Rb2SiHg3Sb6P2 in C2/m by ML-r²SCAN and r²SCAN+rVV10 → optical dielectric constant 12
LaTaO4 in P2/c by ML-DFT (r2SCAN) → optical dielectric constant calculated with r2SCAN 4.3
KSmSe2 in #166 by ML-hybrid DFT (HSE06) → optical dielectric constant 5.0
Ag2CdSiS4 in I-4 by ML-hybrid DFT (HSE06) → optical dielectric constant 5.4
NCl4PrP4O12 in C2/c by ML-hybrid DFT (HSE06) → optical dielectric constant 2.5
ZnSiN2 in #33 by ML-DFT (r2SCAN) → optical dielectric constant 4.8
GdMgO2 in #81 by ML-PBEsol+U → optical dielectric constant 8
ordered Cd0.125Zn0.875P2 in #7 by ML-r²SCAN and r²SCAN+rVV10 → optical dielectric constant 9
SrLaNiTaO6 in #216 by ML-r²SCANh → optical dielectric constant 4.4
CaIn10Se8S8 in #166 by ML-DFT (r2SCAN) → optical dielectric constant calculated with r2SCAN 7.7
Ca2O(SO4) in #14 by ML-DFT (r2SCAN) → optical dielectric constant 2.7
MnBi4Te5Se2S in #194 by ML-DFT (r2SCAN) → optical dielectric constant calculated with r2SCAN 19
C16H2Br2F10N4 in #2 by ML-DFT (r2SCAN) → optical dielectric constant calculated with r2SCAN 2.9
Mg8Cd8O15Se in P1 by ML-hybrid DFT (HSE06) → optical dielectric constant 3.9
ScSbSe3 in #15 by ML-DFT (r2SCAN) → optical dielectric constant calculated with r2SCAN 10
KCu2(TiO4)2(OH)2 in #12 by ML-r²SCAN and HSE06 → optical dielectric constant 4.4